Properties predicted by machine learning for materials that may not exist (not calculations):

When amorphous H63Zr18Pb19 oxide is calculated with ML-r2SCAN+rVV10 (remark: a learned potential made the glass), the density is 5.7 g/cm³.
We ran ML-r2SCAN+rVV10 on melt-quenched amorphous Ge0.43Te0.39As0.18 (remark: a learned potential made the glass) and found that its density is 5.4 g/cm³.
When melt-quenched amorphous Al0.53Si0.3Ti0.17O1.74 is calculated with ML-r2SCAN+rVV10 (remark: a learned potential made the glass), the density is 3.0 g/cm³.
When melt-quenched amorphous Co0.42C0.36B0.22 is calculated with ML-DFT (r2SCAN) (remark: a learned potential made the glass), the density is 6.6 g/cm³.
When amorphous Ge46Zn35Ga10Al9 oxide is calculated with ML-r2SCAN+rVV10 (remark: a learned potential made the glass), the density is 4.7 g/cm³.
We ran ML-r2SCAN+rVV10 on melt-quenched amorphous Ta0.37Al0.37Y0.17Si0.09O1.92 (remark: a learned potential made the glass) and found that its density is 5.6 g/cm³.
We ran ML-r2SCAN+rVV10 on melt-quenched amorphous silicon lanthanum oxynitride (La/(Si+La) = 0.14, N/(N+O) = 0.35) (remark: a learned potential made the glass) and found that its density is 3.3 g/cm³.
We ran ML-r2SCAN+rVV10 on melt-quenched amorphous Zn0.54Si0.24W0.15Sn0.07O1.61 (remark: a learned potential made the glass) and found that its density is 5.1 g/cm³.
We ran ML-r2SCAN+rVV10 on melt-quenched amorphous silicon boron aluminum oxynitride (B/(Si+B+Al) = 0.2, Al/(Si+B+Al) = 0.04, N/(N+O) = 0.46) (remark: a learned potential made the glass) and found that its density is 2.5 g/cm³.
When amorphous Fe29B34Co30Cr7 is calculated with ML-DFT (r2SCAN) (remark: a learned potential made the glass), the density is 7.4 g/cm³.
When melt-quenched amorphous La0.3S0.28As0.25Sb0.17 is calculated with ML-r2SCAN+rVV10 (remark: a learned potential made the glass), the density is 5.5 g/cm³.
When melt-quenched amorphous Sc0.89La0.11Ox is calculated with ML-r2SCAN+rVV10 (remark: a learned potential made the glass), the density is 4.2 g/cm³.
When melt-quenched amorphous Te0.33In0.31Si0.27Se0.09 is calculated with ML-r2SCAN+rVV10 (remark: a learned potential made the glass), the density is 5.1 g/cm³.
When melt-quenched amorphous Hf0.42P0.33Lu0.25O2.04 is calculated with ML-r2SCAN+rVV10 (remark: a learned potential made the glass), the density is 6.8 g/cm³.
When amorphous Co57Te37La6 oxide is calculated with ML-r2SCAN+rVV10 (remark: a learned potential made the glass), the density is 5.5 g/cm³.
When amorphous Ga30Se66Te4 is calculated with ML-r2SCAN+rVV10 (remark: a learned potential made the glass), the density is 4.6 g/cm³.
When amorphous Zr63Fe37 oxide is calculated with ML-r2SCAN+rVV10 (remark: a learned potential made the glass), the density is 5.4 g/cm³.
We ran ML-r2SCAN+rVV10 on amorphous Al19Ba81 (remark: a learned potential made the glass) and found that its density is 4.3 g/cm³.
We ran ML-r2SCAN+rVV10 on melt-quenched amorphous Si0.54Ta0.46O2.23 (remark: a learned potential made the glass) and found that its density is 4.7 g/cm³.
When melt-quenched amorphous Ga0.36Ti0.34Sr0.3O1.52 is calculated with ML-r2SCAN+rVV10 (remark: a learned potential made the glass), the density is 4.4 g/cm³.
When a-Fe0.68P0.21Co0.11 is calculated with ML-DFT (r2SCAN) (remark: a learned potential made the glass), the density is 7.2 g/cm³.
When melt-quenched amorphous silicon aluminum oxynitride (Al/(Si+Al) = 0.37, N/(N+O) = 0.95) is calculated with ML-r2SCAN+rVV10 (remark: a learned potential made the glass), the density is 3.1 g/cm³.
We ran ML-r2SCAN+rVV10 on melt-quenched amorphous Al0.58Mg0.42O1.29 (remark: a learned potential made the glass) and found that its density is 3.0 g/cm³.
When melt-quenched amorphous Zn0.34Ga0.27W0.26Si0.13O1.78 is calculated with ML-r2SCAN+rVV10 (remark: a learned potential made the glass), the density is 5.2 g/cm³.